A machine-learned model estimated all of the following values to approximate the stated functional; they are not calculations or measurements. Some random noise has been added.

This section concerns Bi occupying one Si site at an interface site in the NbB (relaxed from COD 1511254)/Si(111) stack (remark: an idealized interface), whose segregation energy (negative when the best interface site is more stable than a site inside the semiconductor) in ML-r2SCAN is -1.1 eV.
Within the ML-r2SCAN approximation, the minimum segregation energy (interface minus semiconductor interior, at the most favourable site) for the Na (bcc)/SiGe(110) interface with an interstitial Cu atom (remark: an idealized interface) takes the value -1.6 eV.
In the case of interstitial Cl sitting between the BaSi (relaxed from COD 2311051) film and the Si(001) surface (remark: an idealized interface), the segregation energy (minimum dopant energy over interface sites minus its energy within the semiconductor) from ML-r2SCAN is about -4.50 eV.
Evaluating the interfacial dopant segregation energy for an interface between TiB2 and Ge(001) containing a single Al interstitial (remark: an idealized interface) with ML-r2SCAN gives about -2.73 eV.
For substitutional As on the Si site at the Si(111) face beneath a layer of Mg2La (remark: an idealized interface), ML-r2SCAN gives the best-site segregation energy (interface minus semiconductor interior) as about -1.6 eV.
We report the ML-r2SCAN best-site segregation energy (interface minus semiconductor interior) for an interface between Ti3Cu4 and Si(110) containing the Cl interstitial (remark: an idealized interface) as about -4.3 eV.
Note that the ML-r2SCAN interfacial segregation energy for the Al-on-Ge substitution at the interface of Ge(001) with an overlayer of amorphous HfO2 (remark: an idealized interface; a learned potential made the glass) is -2.3 eV.
Result for substitutional In on the Si site at the junction of Mo3Si and Si(111) (remark: an idealized interface), ML-r2SCAN level, interface segregation energy (lowest-energy interface site minus semiconductor bulk site): -1.1 eV.
Our ML-r2SCAN estimate of the interface segregation energy for the Ga_Si substitutional defect at the buried interface of PtGe2-covered Si(110) (remark: an idealized interface) is -0.9 eV.
Next is an interstitial C atom at the plane of contact between Ni3Sn4 and Si(001) (remark: an idealized interface), where ML-r2SCAN puts the dopant segregation energy at -2.6 eV.
Q: What is the ML-r2SCAN segregation energy per atom (most stable interface position minus a position inside the semiconductor) for B on a host lattice site at the interface of Ge(111) with an overlayer of Pt2Ge (Fe2P type) (remark: an idealized interface)? A: -0.7 eV.
Result for Bi at a site normally held by Ge at the interface that Ge(001) forms with FeGe (remark: an idealized interface), ML-r2SCAN level, interfacial segregation energy (energy at the preferred interface site, taking the semiconductor interior as zero): about -1.8 eV.
